These calculated values have been blurred a little, so none is exact

- monoclinic HfO<sub>2</sub> in P2<sub>1</sub>/c, monoclinic, nearest-neighbor F<sub>i</sub>–Si<sub>Hf</sub> pair: approximate HSE06 (remark: Si_Hf–F_i(+2) can rearrange into a lower defect; the host may rearrange around Si_Hf–F_i(0); Si_Hf–F_i can rearrange into a lower defect; the host may rearrange around Si_Hf–F_i(+2)) E(+2/0) - E<sub>VBM</sub> 0.33 eV